AlGa4CuTe8 (P-42m, #111) by ML-r²SCAN+rVV10 and r²SCAN → maximum longitudinal piezoelectric voltage coefficient g33* 13 mV m/N
Ag2Y2O2SSe (P4mm, #99) by ML-DFT (r2SCAN) → maximum longitudinal piezoelectric voltage coefficient g33* 18 mV m/N
CdCa2P2 (Cmc21, #36) by ML-DFT (r2SCAN) → maximum longitudinal piezoelectric voltage coefficient g33* 94 mV m/N
Li3Y3(BO3)4 (P63mc) by ML-DFT (r2SCAN) → maximum longitudinal piezoelectric voltage coefficient g33* 36 mV m/N
In3PS3 (R3m, #160) by ML-r²SCAN+rVV10 and r²SCAN → maximum longitudinal piezoelectric voltage coefficient g33* 86 mV m/N
ZnAlGaTeSe3 (P1) by ML-r²SCAN+rVV10 and r²SCAN → maximum longitudinal piezoelectric voltage coefficient g33* 20 mV m/N
V2FeYO8 (I-4m2, #119) by ML-DFT (r2SCAN) → maximum longitudinal piezoelectric voltage coefficient g33* 8 mV m/N
GdB15O24 (C2) by ML-r²SCAN and HSE06 → maximum longitudinal piezoelectric voltage coefficient g33* 104 mV m/N
GaAgSiO4 (I-4, #82) by ML-r²SCAN+rVV10 and r²SCAN → maximum longitudinal piezoelectric voltage coefficient g33* 81 mV m/N
Ba5OSe4 (I4, #79) by ML-r²SCAN+rVV10 and r²SCAN → maximum longitudinal piezoelectric voltage coefficient g33* 46 mV m/N
Y6BeSi2S14 (P3) by ML-DFT (r2SCAN) → maximum longitudinal piezoelectric voltage coefficient g33* 177 mV m/N
SmFrSiS4 (P212121, #19) by ML-r²SCAN+rVV10 and r²SCAN → maximum longitudinal piezoelectric voltage coefficient g33* 4 mV m/N